Estimates, from a fitted model

# ML-estimated band gap [eV]; ML-estimated melting temperature [kelvins]
Sb0.2In0.8SI: 2.09 834
BiRu0.92Pd0.08S: 0.34 1345
PrBO3: 5.76 1829
TbCo0.6Fe0.4O3 (Pnma, #62): 1.44 1922
CuDySiS4: 2.75 1338
Rb2Mg3Se4: 3.55 1392
La0.1Ce0.9Zn3P3: 0.44 1503
Mg2VAs0.5P0.5O7: 3.56 1365